a-In$_{0.7}$Y$_{0.3}$O$_{1.5}$/GaN stack | ML-r2SCAN with hybrid band edges (remark: a learned potential made the glass; this method failed a lab check) | conduction band offset (CBO, In$_{0.7}$Y$_{0.3}$O$_{1.5}$ relative to GaN): -1.07 eV
CdAl$_3$Sb$_5$ in P1, no. 1 | ML-r2SCAN+rVV10 | predicted energy band gap: 0.94 eV
Al$_2$SnCl$_6$ in R3, no. 146 | ML-r2SCAN+rVV10 | effective hole mass: 3.8 m_e
In (101) coating on rock salt-type LiCl (001) | ML-r2SCAN+rVV10 with HSE06 band edges | n-type Schottky barrier height: 3.65 eV
BaLaBi$_2$Se$_6$ in P2$_1$/c, no. 14, (011)-oriented surface, from the bulk band edges | ML-HSE | IP: 5.01 eV
amorphous Y$_2$O$_3$-WO$_3$-La$_2$O$_3$ (molar ratio 45.2:51.9:3) | ML-r2SCAN+rVV10 (remark: a learned potential made the glass) | formation energy per atom (E$_{form}$): -3.23 eV atom⁻¹
ScAs/4H-SiC (000-1) contact | ML-r²SCAN | interface energy E$_{int}$: 2.15 J m-2
hexagonal Ru (10-11)/cubic AlP (110) | ML-r2SCAN+rVV10 (remark: this method failed a lab check) | interface separation energy: 3.33 J m-2
Mn$_2$NbFePt$_5$ in R-3, no. 148 | ML-r²SCAN | intraband plasma frequency: 2.67 eV
amorphous Ga$_2$O$_3$-SiO$_2$-Al$_2$O$_3$ (molar ratio 65.2:26.1:8.7) | ML-r2SCAN+rVV10 (remark: a learned potential made the glass) | density: 4.51 g/cm³
Cd$_{16}$MnSi$_{15}$N$_{32}$ in P1, no. 1 | ML-r²SCAN | predicted energy band gap: 0.52 eV
Ti5Cr4B8 in Immm | ML-r2SCAN, quasi-harmonic to first order | mean linear thermal expansion coefficient at room temperature from r2SCAN: 5.8 10⁻⁶/K
BaBiO$_2$(PO$_3$) in Cm, no. 8 | ML-r²SCAN (remark: without LO-TO splitting) | highest-frequency Γ mode without LO–TO splitting: 1044 cm⁻¹
Ca$_5$O$_4$(OH)$_2$ in P-3m1, no. 164, substitutional N impurity at the O site | ML-r2SCAN with HSE06 band edges (remark: further charges may be stable) | trap level E$_t$ − E$_v$ (-/0): 2.57 eV
Ni2RhSe4 in C2/m | ML-r²SCAN | predicted energy band gap: 0.00 eV
Li$_2$ZnSiTe$_4$ in I-42m, no. 121, Zn_Li + Li_Zn antisite pair, charge: 0 | ML-r²SCAN | close anti-site pair energy: 0.18 eV